Surrogate-model predictions

| Formula | Functional | Remark | W_sep [J/m2] |
|---|---|---|---|
| Ca (001) on B-terminated YB2 (0001) | ML-predicted r2SCAN+rVV10 | this method has passed no lab check, and failed one on pairs that react | 3.7 |
| cubic CrN (100) on tetragonal AgLaOS (001) | ML-predicted r2SCAN+rVV10 | - | 1.3 |
| cubic Ca (110) on rhombohedral RbErO2 (10-14) | ML-predicted r2SCAN+rVV10 | this method failed a lab check: work of separation | 0.9 |
| Ba(110) on Hf-ended SrHfO3(010) (orthorhombic perovskite structure) | ML-predicted r2SCAN+rVV10 | this method failed a lab check: a work of adhesion's change between two substrates | 1.3 |
| Pnma Cr3C2(001) on Pm-3m HfIr3(110) | ML-predicted r2SCAN+rVV10 | - | 5.4 |
| tetragonal CuAl2 (110) on hexagonal PdTe (0001) | ML-predicted r2SCAN+rVV10 | - | 2.9 |
| cubic Li2Te (110) on cubic ZrO2 (110) | ML-predicted r2SCAN+rVV10 | - | 1 |
| orthorhombic Nb5B6 (010) on half-Heusler YPtSb (110) | ML-predicted r2SCAN+rVV10 | this method failed a lab check: work of separation | 3 |
| monoclinic Ta2Te3 (20-1) on monoclinic ZrO2 (11-1) | ML-predicted r2SCAN+rVV10 | this method failed a lab check: work of separation | 0.4 |
| cubic PmPo (100) on monoclinic Ta2Se3 (10-1) | ML-predicted r2SCAN+rVV10 | - | 0.7 |
| hexagonal Re (0001) on hexagonal LiO (0001) | ML-predicted r2SCAN+rVV10 | this method failed a lab check: work of separation | 0.9 |
| Cu3Au (111) on VC (001) | ML-predicted r2SCAN+rVV10 | this method has passed no lab check, and failed one on pairs that react | 2.2 |
| cubic BAs (100) on cubic MgSe2 (100) | ML-predicted r2SCAN+rVV10 | - | 1.1 |
| cubic Ge (110) on monoclinic ZnSiO3 (110) | ML-predicted r2SCAN+rVV10 | - | 1.1 |
| D022 NbGa3 (112) on rhombohedral NaNO3 (10-14) | ML-predicted r2SCAN+rVV10 | this method failed a lab check: work of separation | 0.5 |
| Pm-3m BaNbO3(111) on P6/mmm YB2(10-11) | ML-predicted r2SCAN+rVV10 | - | 3.2 |